TiZn3 [I4/mmm], Zn and Ti on each other's sites, charge: 0 / ML-r2SCAN meta-GGA / E_f (close antisite pair) 1.42 eV
Ca2SiO4 [C2, no. 5], pair of Si_Ca and Ca_Si antisite defects, charge: 0 / ML-r2SCAN meta-GGA / E_f (close antisite pair) 5.23 eV
1:2 ordered perovskite Ba3CaTa2O9, pair of Ca_Ta and Ta_Ca antisite defects, charge: 0 / ML-r2SCAN meta-GGA / E_f (close antisite pair) 2.74 eV
ordered TiSn0.4Ge0.6Ru2 [P422, no. 89], pair of Ru_Ge and Ge_Ru antisite defects, charge: 0 / ML-r2SCAN meta-GGA / E_f (close antisite pair) 2.09 eV
ZnMnIrO6 [P312], Ir and Mn on each other's sites, charge: 0 / ML-r2SCAN+U / E_f (close antisite pair) 0.26 eV
Hg2BeZnS4 [I-42m], Be and Hg on each other's sites, charge: 0 / ML-r2SCAN meta-GGA / E_f (close antisite pair) 0.07 eV
AuFe3 [P6_3/mmc, no. 194], pair of Fe_Au and Au_Fe antisite defects, charge: 0 / ML-r2SCAN meta-GGA / E_f (close antisite pair) 0.41 eV
La3Mn7Zn2 [R-3m, no. 166], pair of Mn_Zn and Zn_Mn antisite defects, charge: 0 / ML-r2SCAN meta-GGA / E_f (close antisite pair) 0.17 eV
Sc4VCuNiRh7 [P4/mmm, no. 123], pair of Ni_Rh and Rh_Ni antisite defects, charge: 0 / ML-r2SCAN meta-GGA / E_f (close antisite pair) -0.25 eV
Mo2MnC2 [P4/mbm], Mn and Mo on each other's sites, charge: 0 / ML-r2SCAN meta-GGA / E_f (close antisite pair) 1.10 eV
Ni2GaSi [Pmn2_1, no. 31], pair of Ga_Si and Si_Ga antisite defects, charge: 0 / ML-r2SCAN meta-GGA / E_f (close antisite pair) 0.14 eV
CrMgO2 [R-3m, no. 166], pair of Cr_Mg and Mg_Cr antisite defects, charge: 0 / ML-r2SCAN meta-GGA / E_f (close antisite pair) 1.07 eV
MgCd2Sb2 [I4_1/acd, no. 142], pair of Cd_Mg and Mg_Cd antisite defects, charge: 0 / ML-r2SCAN+rVV10 / E_f (close antisite pair) 0.34 eV
Co2NiAl3 [P4/mmm], Al and Ni on each other's sites, charge: 0 / ML-r2SCAN meta-GGA / E_f (close antisite pair) 1.66 eV
Zn3Cu5P2O12 [P2/c, no. 13], pair of Cu_P and P_Cu antisite defects, charge: 0 / ML-r2SCAN meta-GGA / E_f (close antisite pair) 3.28 eV
MgNiCu [Cmcm, no. 63], pair of Cu_Ni and Ni_Cu antisite defects, charge: 0 / ML-r2SCAN meta-GGA / E_f (close antisite pair) 0.01 eV
Sc5Al3 [P63/mcm], Al and Sc on each other's sites, charge: 0 / ML-r2SCAN meta-GGA / E_f (close antisite pair) 1.31 eV
V2Si [I4/mcm, no. 140], Si–V exchange defect, charge: 0 / ML-r2SCAN meta-GGA / E_f (close antisite pair) 2.88 eV
Ni6Cu7Zn16 [Fm-3m, no. 225], pair of Cu_Zn and Zn_Cu antisite defects, charge: 0 / ML-r2SCAN meta-GGA / E_f (close antisite pair) -0.03 eV
Sr7Zr(BiO3)6 [R-3, no. 148], pair of Sr_Zr and Zr_Sr antisite defects, charge: 0 / ML-r2SCAN meta-GGA / E_f (close antisite pair) 1.29 eV
La5Mo2O12 [C2], Mo and La on each other's sites, charge: 0 / ML-r2SCAN+U / E_f (close antisite pair) 2.79 eV
CaRh4P2 [P42/mnm], Ca and Rh on each other's sites, charge: 0 / ML-r2SCAN meta-GGA / E_f (close antisite pair) 3.38 eV
Dy2Ca [Pnma, no. 62], pair of Ca_Dy and Dy_Ca antisite defects, charge: 0 / ML-r2SCAN meta-GGA / E_f (close antisite pair) 0.21 eV
ordered Nb0.875Ta0.125N [Fm-3m, no. 225], pair of Ta_Nb and Nb_Ta antisite defects, charge: 0 / ML-r2SCAN meta-GGA / E_f (close antisite pair) -0.32 eV
TaTeS [P21/m], Ta and S on each other's sites, charge: 0 / ML-r2SCAN+rVV10 / E_f (close antisite pair) 5.15 eV
Fe15Ni17 [R-3m, no. 166], pair of Fe_Ni and Ni_Fe antisite defects, charge: 0 / ML-r2SCAN meta-GGA / E_f (close antisite pair) 0.01 eV
orthorhombic CrAs, pair of Cr_As and As_Cr antisite defects, charge: 0 / ML-r2SCAN meta-GGA / E_f (close antisite pair) 4.07 eV
SnNO3F [P21/c], F and O on each other's sites, charge: 0 / ML-r2SCAN+rVV10 / E_f (close antisite pair) 1.61 eV
Y5Si2Cr [I4/mcm], Cr and Si on each other's sites, charge: 0 / ML-r2SCAN meta-GGA / E_f (close antisite pair) 1.10 eV
Cu2VO3 [Amm2, no. 38], V–Cu exchange defect, charge: 0 / ML-r2SCAN+U / E_f (close antisite pair) 2.19 eV
Sc3Nb3C5 [Cm, no. 8], pair of Sc_C and C_Sc antisite defects, charge: 0 / ML-r2SCAN meta-GGA / E_f (close antisite pair) 7.37 eV
ordered ScIn0.5Al0.5 [Fm-3m, no. 225], pair of Sc_Al and Al_Sc antisite defects, charge: 0 / ML-r2SCAN meta-GGA / E_f (close antisite pair) 1.40 eV